Estimates, from a fitted model

For each compound: ML-estimated lattice constant [angstroms]; ML-estimated melting point [K]; ML-estimated bulk modulus [GPa]; ML-estimated thermal conductivity κ [W/m·K]
cubic B₆Fe₂₀Sn₃ (Fm3̄m, #225) is 7.97 1518 173 11.6
BaIr2O2 (I4/mmm) is 4.126 1826 138 5.8
Rb3BiO8 (I-42m) is 7.22 807 28.4 1.03
YFe3B4O12 (R32) is 9.49 1483 177 6.3
S3Co3As4 (I-43d) is 6.76 1389 124 10.7
trigonal CrO₈RbSe₂ (P3̄, #147) is 5.450 1021 30.6 2.36
tetragonal Ir₄NaO₈ (I4/m, #87) is 9.03 1581 200 7.2
cubic EuInPt₄ (F4̄3m, #216) is 7.69 1844 162 11.2
tetragonal Fe₂O₂Sm (I4/mmm, #139) is 3.882 1844 112 6.8
Rb3Tc2Cl8 (P3121) is 9.08 711 12.7 0.75
trigonal Ba₃Ga₃Ge₂NbO₁₄ (P321, #150) is 8.45 1670 95 1.63
cubic CoV₃ (Pm3̄m, #221) is 4.404 1774 201 35.1
YAuAl4Sn2 (R-3m) is 4.366 1206 78 22.7
cubic PtSm₄Te (F4̄3m, #216) is 9.67 1613 60 1.93
rhombohedral AsFe₃O₇ (R3m, #160) is 7.52 1493 145 5.5
tetragonal ordered BeSn₀.₅Si₀.₅As₂ (I4̄, #82) is 5.483 1404 77 15.7